Output of a DFT surrogate for known or invented materials

[ML-r2SCAN+rVV10] Li8Ba3Ca3Si4N12 [C2/m]: estimated VBM–CBM gap = 2.4 eV
[ML-DFT-r2SCAN] indium nickel lead sulfide In2Ni2PbS [P-6m2]: estimated VBM–CBM gap = 0.0 eV